Machine-learning estimates, not calculations

[ML-r²SCAN+rVV10] marcasite-type CuSe2 (001) on top of triclinic Te3SeO8 (001) (remark: this method failed a lab check: work of separation): work of separation per unit area = 0.36 J/m^2
[ML-r²SCAN+rVV10] tetragonal TaO2 (100) on top of β′-NbRu (101): work of separation per unit area = 2.27 J/m^2
[ML-r²SCAN+rVV10] tetragonal Ca4Sb2O (001) on top of cubic CsPbF3 (100): work of separation per unit area = 0.85 J/m^2
[ML-r²SCAN+rVV10] trigonal ZrS2 (0001) on top of trigonal InSiTe3 (0001): work of separation per unit area = 0.27 J/m^2
[ML-r²SCAN+rVV10] B2 VTc (111) on top of orthorhombic PtGe (101): work of separation per unit area = 4.34 J/m^2
[ML-r²SCAN+rVV10] orthorhombic ScGe2 (021) on top of fluorite-type PrH2 (110): work of separation per unit area = 1.6 J/m^2
[ML-r²SCAN+rVV10] cubic CdS (110) on top of cubic C (110): work of separation per unit area = 1.14 J/m^2
[ML-r²SCAN+rVV10] hexagonal Ti5Si3 (10-10) on top of rhombohedral RbTmO2 (10-14) (remark: this method failed a lab check: work of separation): work of separation per unit area = 1.86 J/m^2
[ML-r²SCAN+rVV10] P63/mmc Ta2GaC(0001) on Fd-3m ZrW2(111): work of separation per unit area = 6.59 J/m^2
[ML-r²SCAN+rVV10] orthorhombic Mo2C (010) on top of cubic LaSn3 (110): work of separation per unit area = 2.75 J/m^2
[ML-r²SCAN+rVV10] bcc V (100) on top of rhombohedral KLuS2 (10-14) (remark: this method failed a lab check: work of separation): work of separation per unit area = 1.05 J/m^2
[ML-r²SCAN+rVV10] orthorhombic ZrGe2 (021) on top of hexagonal Hf5Ge3 (10-10): work of separation per unit area = 3.18 J/m^2